Estimates, from a fitted model

Columns: ML-estimated fundamental gap [eV]; ML-estimated volume per atom [Å³]; ML-estimated shear modulus [GPa]; ML-estimated elastic modulus [GPa]
NiGeO3: 3.77, 9.82, 95, 249
La0.98Tl0.97Rb0.03O3: 2.53, 15.27, 45.1, 118
K2Zn3S8Ge2 [C2, monoclinic]: 3.22, 23.9, 15.5, 40.5
La0.06Eu1.94OI2: 1.94, 30.7, 16.1, 40.9
Sr2Ca3MgV4O16: 3.36, 13.13, 44.0, 112
EuOI0.3Cl0.7: 2.34, 20.1, 28.1, 72
Ba2WS5: 2.22, 25.7, 20.5, 51
Sr2NbBiO6 [P21/c]: 2.80, 14.71, 53, 140
MgZn3.2Cd0.8Te5 [R3m, rhombohedral]: 2.21, 29.9, 18.5, 49.4
Ca2Bi2S5 [Pca21, orthorhombic]: 1.41, 24.8, 23.4, 58
Nd2Fe2Ag6S9: 1.08, 20.7, 20.7, 55
AgYO2: 3.69, 16.37, 33.6, 92
AgTiSe2 [P-1]: 0.43, 20.4, 24.5, 65
AlSb0.99Bi0.01: 1.62, 29.0, 31.0, 76
MgGe0.2Si0.8O3: 7.13, 10.15, 91, 226
Nd4Se2.99S0.01O4: 1.92, 19.77, 36.1, 93
Ge0.75Sn0.25O2: 4.22, 10.07, 121, 310
lithium cesium chromate [F-43m, cubic]: 2.60, 17.81, 12.2, 30.5
Na3SbP2Se11: 1.96, 27.2, 8.7, 22.0
Hg3Ag2(GeS4)2: 2.03, 23.1, 16.7, 44.2
Mg0.1Ni0.9O [Fm-3m]: 3.88, 9.19, 93, 235
K0.6Rb0.4MgP: 1.88, 25.9, 21.0, 50
Al1.99Ga0.01O3: 8.77, 8.56, 161, 422
Yb3InS6: 1.89, 23.1, 27.6, 73